Machine-learning estimates, not calculations

| compound | theory | remark | work of separation [J/m²] |
|---|---|---|---|
| monoclinic HgCdO2 (100) grown on cubic SrS (100) | ML-estimated r2SCAN+rVV10 | - | 0.75 |
| I4/mcm Co2B(110) on Fm-3m Rb2PbCl6(111) | ML-estimated r2SCAN+rVV10 | this method failed a lab check: work of separation | 2.16 |
| monoclinic Cu2SiSe3 (010) grown on cubic InSb (110) | ML-estimated r2SCAN+rVV10 | - | 0.57 |
| hexagonal Hf (10-10) grown on tetragonal TaP (103) | ML-estimated r2SCAN+rVV10 | - | 4.38 |
| rhombohedral RbSmSe2 (10-14) grown on cubic Ge (100) | ML-estimated r2SCAN+rVV10 | - | 0.66 |
| Y (0001) coating on corundum-structured Al2O3 (11−20) | ML-estimated r2SCAN+rVV10 | this method failed a lab check: a work of adhesion's change between two substrates | 2.18 |
| Pu2C3-type Y2C3 (100) grown on cubic LaSe (100) | ML-estimated r2SCAN+rVV10 | - | 1.2 |
| P-6m2 WN(0001) on P42/mnm ZnF2(100) | ML-estimated r2SCAN+rVV10 | this method failed a lab check: work of separation | 1.79 |
| cubic YIr2 (110) grown on tetragonal Hf3Ge2 (100) | ML-estimated r2SCAN+rVV10 | - | 4.51 |
| trigonal Ta2C (01-11) grown on orthorhombic FeAl6 (001) | ML-estimated r2SCAN+rVV10 | - | 3.12 |
| P-3m1 Ba5Nb4O15(0001) on R-3m B6P(0001) | ML-estimated r2SCAN+rVV10 | - | 1.5 |
| P63/m Si3N4(10-10) on F-43m BP(110) | ML-estimated r2SCAN+rVV10 | - | 2.22 |
| γ′-Cu3Al (001) grown on trigonal AlPO4 (0001) | ML-estimated r2SCAN+rVV10 | this method failed a lab check: work of separation | 1.53 |
| cubic ZrN (100) grown on AuCu3-type TmIn3 (110) | ML-estimated r2SCAN+rVV10 | - | 1.54 |
| trigonal Ac2O3 (0001) grown on monoclinic MgV2O6 (10-1) | ML-estimated r2SCAN+rVV10 | - | 1.52 |
| cubic Ar (111) grown on tetragonal Cu2CdSiTe4 (001) | ML-estimated r2SCAN+rVV10 | - | 0.14 |
| tetragonal SrTiN2 (001) grown on β-In2S3 (001) | ML-estimated r2SCAN+rVV10 | - | 1.02 |
| tetragonal MnIr (112) grown on orthorhombic ScGe (001) | ML-estimated r2SCAN+rVV10 | - | 3.47 |
| cubic Co2MnSi (110) grown on monoclinic TiS3 (001) | ML-estimated r2SCAN+rVV10 | this method failed a lab check: work of separation | 1.49 |
| fcc Pt (111) grown on cubic AlP (111)A | ML-estimated r2SCAN+rVV10 | this method failed a lab check: work of separation | 3.33 |
| bcc Nb (111) grown on cubic Ge (110) | ML-estimated r2SCAN+rVV10 | this method failed a lab check: work of separation | 3.79 |
| I41/amd Mo2N(101) on Fd-3m Si(100) | ML-estimated r2SCAN+rVV10 | this method failed a lab check: work of separation | 4.84 |
| I4/mmm SrGa4(112) on Pm-3m PrMg(100) | ML-estimated r2SCAN+rVV10 | - | 1.95 |
| cubic Pd3Sn (100) grown on delafossite PtCoO2 (0001) | ML-estimated r2SCAN+rVV10 | - | 4.63 |
| rhombohedral Bi (0001) grown on orthorhombic KCuO2 (010) | ML-estimated r2SCAN+rVV10 | this method failed a lab check: work of separation | 0.18 |
| Fd-3m ZrMo2(111) on R-3m Sr3V2O8(0001) | ML-estimated r2SCAN+rVV10 | this method failed a lab check: work of separation | 2.08 |
| CuAu (101) coating on CaZrO3 (001) | ML-estimated r2SCAN+rVV10 | this method failed a lab check: a work of adhesion's change between two substrates | 1.02 |
| orthorhombic FeAl6 (001) grown on tetragonal CdZnTe2 (100) [zincblende (110)] | ML-estimated r2SCAN+rVV10 | this method failed a lab check: work of separation | 1.09 |
| orthorhombic Bi2GeO5 (110) grown on TiO2 (112) (I4_1/amd) | ML-estimated r2SCAN+rVV10 | - | 0.36 |
| cubic ZrMo2 (110) grown on cubic ZrN (100) | ML-estimated r2SCAN+rVV10 | - | 2.91 |
| hexagonal Zr5Si3 (10-10) grown on cubic ZnSe (110) | ML-estimated r2SCAN+rVV10 | this method failed a lab check: work of separation | 2.21 |
| Pt(111) on YF3(111) (β-YF3 structure) | ML-estimated r2SCAN+rVV10 | this method failed a lab check: a work of adhesion's change between two substrates | 0.59 |